Properties predicted by machine learning for real and hypothetical materials.

With ML-DFT (r2SCAN), we obtain for Ni9Fe2Bi in P4/mmm an elastic constant (C33) of 252 GPa.